Estimates, from a fitted model

compound | ML-estimated highest phonon frequency [cm^-1]
Mn3AsNO7, 1140
K3RbSiSeN2, 941
Sc2SiO4Se, 926